Estimates from a network trained on simulations for materials that may not exist (not simulated directly):

Hg3MgLu8Te4Se12 [No. 227] by ML-r2SCAN => estimated minimum direct band gap 0.6 eV
TiMn4S8 [P63/mmc] by ML-r2SCAN => ρ0λ product 52 ×10⁻¹⁶ Ω m²